Estimates, from a fitted model

compound | ML-estimated bulk modulus K [GPa]
TiO3 | 85
Cs10Nd3NiCl21 | 17.2
MoI4 | 14.9
Ce0.8Sm0.2O1.925 | 192
Ca3Ga2SiH2O5 | 77
CsErO2 | 88
SrInGe | 43.2
RuO | 251
RbSrVO4 [#62] | 49.2
Tm2Zn2O7 | 166
P4H4BrNO6 | 18.3
Rb0.95K0.05I | 11.3
Sr6Si3K2O13 | 76
Gd2Ni2Pb | 77
YTbO3 | 152
GdCoSe3 [#167] | 69
NPd2 | 195
Fe(ClO3)3 | 22.8
Cd2MgS3 | 59
Sr2MgNAs | 59
Tl3InO3 | 31.4
Sb8Se9 | 40.7
Gd0.95Y0.05Pd3B0.35 | 147
MgY2OsO6 [#14] | 166